These calculated values have been blurred a little, so none is exact.

Modelling migration of the $\mathrm{Mn_{Ta}}$–$\mathrm{V_{Ta}}$ pair in tantalum(IV) carbide (No. 225, rock-salt) (remark: The lowest form has the vacancy as far from the guest as the definition allows, so they may repel, and be kept together only by the definition) with approximate r2SCAN, one finds that the migration barrier for 3D diffusion is about 5.16 eV.
For the upper bound to the energy barrier for migration in three dimensions for $\mathrm{Pd_{i}}$ diffusion in germanium(IV) oxide (No. 136, rutile, charge state +2), the approximate r2SCAN value is 1.43 eV.
Note on Bi$_2$Te$_2$Se/SnSe$_2$ bilayer: CBM of Bi$_2$Te$_2$Se relative to SnSe$_2$ with approximate r2SCAN+rVV10 with HSE06 band edges is -0.07 eV.
The approximate r2SCAN substitutional impurity energy in the first atomic plane of germanium, referenced to the principal interfacial site for Si$_{0.5}$Ge$_{0.5}$ on Ge(001) with a substitutional Bi impurity (Ge or Si site) at the interface (2D concentration of 1.55×10¹⁴ atoms per cm²) (remark: the alloy is an ordered stand-in) is about 0.04 eV.
Next is the $\mathrm{Ga_{As}}$–$\mathrm{H_{i}}$ complex in zinc blende gallium monoarsenide (No. 216), where approximate HSE06 puts the association energy for neutral defects (positive means attraction) at 2.32 eV.
In approximate r2SCAN, the upper bound to the energy barrier for migration in three dimensions associated with $\mathrm{Br_{i}}$ diffusion in germanium(IV) oxide (No. 136, rutile, charge state +1) is about 1.55 eV.
Entry for migration of the $\mathrm{F_{O}}$–$\mathrm{V_{O}}$ pair in hafnium(IV) oxide (No. 29, polar orthorhombic, charge state +3) (remark: The guest and the vacancy have formal charges of one sign, so they may repel, and be kept together only by the definition): approximate r2SCAN upper-bound estimate of the (0 1 0) in-plane migration energy barrier = about 0.92 eV.
The short answer is that the approximate HSE06 with spin–orbit coupling CBM of InAs$_{0.4375}$P$_{0.5625}$ relative to In$_{0.5}$Ga$_{0.5}$As for the InGaAs (In content 50%)/InAsP (P content 56.25%) interface, strained to InP (001) is about 0.1 eV.
